Estimates for ideal, clean interfaces

Calculations on Pnnm NiSb2(010) on P42/mmc PtS(101) with ML-r2SCAN+rVV10 (remark: this method failed a lab check: work of separation) yield a work of separation W<sub>sep</sub> of 1.1 J/m^2. With ML-r2SCAN+rVV10, we obtain for SrMoO<sub>4</sub>(112)/Cu<sub>2</sub>HgSiTe<sub>4</sub>(110) a work of separation W<sub>sep</sub> of 0.4 J/m^2. Calculations on Th(111)/MoGe<sub>2</sub>(001) with ML-r2SCAN+rVV10 yield a work of separation W<sub>sep</sub> of 3.6 J/m^2. Calculations on Ru(0001)/PbF<sub>2</sub>(110) with ML-r2SCAN+rVV10 (remark: this method failed a lab check: work of separation) yield a work of separation W<sub>sep</sub> of 0.8 J/m^2. With ML-r2SCAN+rVV10, we obtain for bcc W(110)/ZnAl<sub>2</sub>S<sub>4</sub>(100) (remark: this method failed a lab check: work of separation) a work of separation W<sub>sep</sub> of 2.3 J/m^2. Calculations on P213 RuGe(100) on Fd-3m Lu2Ti2O7(100) with ML-r2SCAN+rVV10 yield a work of separation W<sub>sep</sub> of 1 J/m^2. Calculations on Pm-3m TiTc(100) on P42/mmc PtS(001) with ML-r2SCAN+rVV10 (remark: this method failed a lab check: work of separation) yield a work of separation W<sub>sep</sub> of 4 J/m^2. With ML-r2SCAN+rVV10, we obtain for LaSn<sub>3</sub>(110)/BaSe(100) (remark: this method failed a lab check: work of separation) a work of separation W<sub>sep</sub> of 0.7 J/m^2. Calculations on Pnma Ni2Si(100) on Pm-3n W(100) with ML-r2SCAN+rVV10 yield a work of separation W<sub>sep</sub> of 5.3 J/m^2. Calculations on NdCd(110)/Mo<sub>2</sub>B(001) with ML-r2SCAN+rVV10 yield a work of separation W<sub>sep</sub> of 3.1 J/m^2. With ML-r2SCAN+rVV10, we obtain for Hf<sub>3</sub>Si<sub>2</sub>(100)/Mg<sub>2</sub>PN<sub>3</sub>(100) (remark: this method failed a lab check: work of separation) a work of separation W<sub>sep</sub> of 1.8 J/m^2. Calculations on CaMg<sub>2</sub>Sb<sub>2</sub>(0001)/RbHoSe<sub>2</sub>(10-11) with ML-r2SCAN+rVV10 yield a work of separation W<sub>sep</sub> of 0.5 J/m^2. With ML-r2SCAN+rVV10, we obtain for Nb<sub>2</sub>GaC(0001)/Mg<sub>2</sub>PN<sub>3</sub>(100) (remark: this method failed a lab check: work of separation) a work of separation W<sub>sep</sub> of 1.7 J/m^2. With ML-r2SCAN+rVV10, we obtain for P63/mmc WB2(10-12) on P63/m Si3N4(10-10) (remark: this method failed a lab check: work of separation) a work of separation W<sub>sep</sub> of 3.1 J/m^2. With ML-r2SCAN+rVV10, we obtain for YB<sub>2</sub>(10-11)/ZnF<sub>2</sub>(100) (remark: this method failed a lab check: work of separation) a work of separation W<sub>sep</sub> of 2.5 J/m^2. With ML-r2SCAN+rVV10, we obtain for TaTe<sub>4</sub>(100)/CaAgAs(10-10) (remark: this method failed a lab check: work of separation) a work of separation W<sub>sep</sub> of 0.9 J/m^2.